ML-DFT-r2SCAN predicts that Tm2CoSb10 (I4/mmm) has an absorptive part of the interband relative permittivity at 1.5 eV of 36.8.

ML-DFT-r2SCAN gives the (10-4) surface of Sr2GdHo3Pd2O10 (P-1) (from the bulk band edges) (remark: 4f levels left out) a CBM depth below vacuum of 2.92 eV.

ML-r2SCAN+rVV10 gives RhSbS4 (C2/m) (T = 300 K) a lattice thermal conductivity of 26.9 W/mK.

ML-r2SCAN+SOC predicts that CsUO3Cl (P21/m) has a spin-orbit-induced spin splitting in the conduction band of 0.0 meV.

ML-DFT-r2SCAN predicts that Pd3PtGe (C2/m) has an elastic modulus c66 of 61.2 GPa.

ML-DFT-r2SCAN gives Ca2AuGe3 (Pmm2) an absorptive part of the interband relative permittivity at 3 eV of 14.5.

ML-DFT-r2SCAN gives V(BF4)F (C2/c) a maximum local moment m_max of 2.19 μ_B.

ML-DFT-r2SCAN gives Y4Sc9Zn18In5 (P4/mmm) a ρλ along the worst axis of 41.3 ×10⁻¹⁶ Ω m².